Crystal; Symmetry; Case; Theory; Remark; Result
rhombohedral Bi₂Te₂Se (0001) on an orthorhombic CoAsS (010) substrate; -; -; ML-r²SCAN+rVV10 with HSE06 band edges; -; valence-band offset (Bi₂Te₂Se minus CoAsS) 0.4 eV
P₄ON₆; Pnnm, orthorhombic; vacant N site (Va(N)); ML-DFT-HSE06; further charges may be stable; acceptor ionization energy (0/1-) 2.8 eV
amorphous zirconium aluminum tantalum oxide (Zr₀.₅₂Al₀.₃Ta₀.₁₈O₁.₉₄); -; -; ML-r²SCAN with HSE06's shift; "a learned potential made the glass; this method failed a lab check"; estimated optical band gap (Tauc) 5.0 eV
Ti₂₁Ge₁₁; Amm2, orthorhombic; -; ML-DFT-r2SCAN; -; estimated VBM–CBM gap 0.0 eV
KNaBaGa₂O₂N₂; P2/m, monoclinic; -; ML-DFT-r2SCAN; -; G-modulus 42 GPa
ordered MgS₀.₅Se₀.₅; P3m1, trigonal; Mg self-interstitial (Mgᵢ), at the chemical potential limit most favorable to the defect; ML-r²SCAN+rVV10 with HSE06 band edges; further charges may be stable; ΔH_f (E_F = E_VBM + E_g/2) 0.3 eV
single-layer SnS in contact with Ir (110); -; -; ML-r²SCAN+rVV10 with HSE06 band edges; this method failed a lab check; Φ_Bn 0.7 eV
amorphous Si-Ta-O (cation ratio Si:Ta = 91:9); -; -; ML-r²SCAN+rVV10; a learned potential made the glass; density 2.7 g cm⁻³
Ag₂MgSiSe₄; I4̄, tetragonal; -; ML-r²SCANh; -; static ε_r 8
(NH₄)₂CdF₄; P2₁/c, monoclinic; -; ML-r²SCAN+rVV10; -; effective mass of electrons 0.5 m_e
Ta₂Nb₂₀As₄P₂Rh₃; C222, orthorhombic; -; ML-DFT-r2SCAN; -; compression modulus 203 GPa
cubic MnSe (100) on a cubic Si (100) substrate; -; -; ML-r²SCAN+rVV10 with HSE06 band edges; -; valence-band offset (MnSe minus Si) -0.5 eV
Cr₂TiO₈ (201̄); C2/m, monoclinic; from the bulk band edges; ML-DFT-HSE06; -; IP 9.6 eV
Ti7Ge; Pnma; (111) surface; ML-DFT-r2SCAN; -; specific surface energy 2.0 J/m^2
Y₂Sc₂CuPtAu₂; Amm2, orthorhombic; -; ML-DFT-r2SCAN; -; compression modulus 99 GPa
BaZn₂As₂ (001); Fddd, orthorhombic; -; ML-DFT-r2SCAN; -; specific surface energy 0.6 J/m^2
KTbGeSe4; P21; (10-4) surface; ML-DFT-r2SCAN; -; specific surface energy 0.3 J/m^2
ZrO₂/BaTl interface, interfacial oxygen 4.5 nm⁻²; -; -; ML-DFT-r2SCAN; a learned potential made the glass; unrelaxed W_sep 2.9 J/m^2
C₁₆H₁₄I₂N₂ (100); P2₁/c, monoclinic; -; ML-r²SCAN+rVV10; -; IP 5.3 eV
Sc₄Hf₃O₁₂; P1̄, triclinic; temperature: 300; ML-DFT-r2SCAN; -; isotropic average of the lattice thermal conductivity tensor at 300 K without isotopic disorder (phonon Boltzmann equation, r2SCAN meta-GGA) 3.2 W/m-K
hexagonal Cr₂AlC (0001) with an orthorhombic Nb₅B₆ (010) overlayer; -; -; ML-r²SCAN+rVV10; this method failed a lab check; work per unit area to separate the interface into two free surfaces 5.2 J/m^2
Cu₃AgAu₂Al₆O₁₂; P3̄1m, trigonal; -; ML-DFT-r2SCAN; -; G-modulus 77 GPa
HfZn₂; C2/m, monoclinic; -; ML-DFT-r2SCAN; -; compression modulus 119 GPa
amorphous Si-Ta-O (cation ratio Si:Ta = 83:17); -; -; ML-DFT-r2SCAN; a learned potential made the glass; estimated electronic band gap taking tail states into account 4.4 eV
Rb₃TiCl₆; Pm3̄, cubic; S on the Cl site (S(Cl)); ML-r²SCAN+rVV10 with HSE06 band edges; further charges may be stable; (1+/0) defect level above the top of the valence band 0.9 eV
amorphous Se-Si-Sb (25 at.% Si and 18 at.% Sb, balance Se); -; -; ML-r²SCAN+D3; a learned potential made the glass; formation energy -0.3 eV atom⁻¹
In₂AsP (110) covered by Hf₂Ga; -; -; ML-DFT-r2SCAN; -; interface energy per unit area -0.1 J/m^2
Sc₂MgPd₄In; P4/mmm, tetragonal; -; ML-DFT-r2SCAN; -; compression modulus 122 GPa
CuSc₆S₄; Cmcm, orthorhombic; -; ML-DFT-r2SCAN; -; plasma energy 2.5 eV
Mg₃ZnGa₃Pd₉Rh₂; Pm, monoclinic; -; ML-DFT-r2SCAN; -; estimated VBM–CBM gap 0.0 eV
Mn3GeRu; P21/m; -; ML-DFT-r2SCAN; -; formation energy from the elements -0.2 eV atom⁻¹
TaVN₂ (213̄0); P6̄m2, hexagonal; -; ML-DFT-r2SCAN; -; work function φ 3.9 eV